Properties predicted by machine learning for possibly hypothetical materials (not simulated directly)

1. Mn2Ta4Mg3O15 (space group P-1, #2): ML-r2SCAN+U hole effective mass mp* 15.6 m₀
2. amorphous Ga0.7Mg0.3O1.16N0.13 gate dielectric on ML WSe2: ML-r2SCAN with hybrid band edges (remark: a learned potential made the glass; this method failed a lab check) electron tunneling barrier 0.27 eV